Estimated by a model fitted to DFT

Compound, Theory, Remark, Work of separation [J/m²]
Cu15Si4(100) on CdTe(100), ML-predicted r2SCAN+rVV10, this method failed a lab check: work of separation, 1.05
Pb(100) on Mo3Te4(01-12), ML-predicted r2SCAN+rVV10, -, 0.56
Im-3m Mo(110) on Pbcn W2C(010), ML-predicted r2SCAN+rVV10, -, 5.35
Fm-3m ThGe(100) on P63/mmc NiSb(10-11), ML-predicted r2SCAN+rVV10, -, 2.34
LuIr2(110) on AlP(110), ML-predicted r2SCAN+rVV10, this method failed a lab check: work of separation, 3.18
P21/m MoTe2(001) on F-43m LiZnP(110), ML-predicted r2SCAN+rVV10, this method failed a lab check: work of separation, 0.33
Pt2Si(112) on SrTiO3(110), ML-predicted r2SCAN+rVV10, this method failed a lab check: work of separation, 1.29
Li3Sb(110) on RbF(100), ML-predicted r2SCAN+rVV10, -, 0.44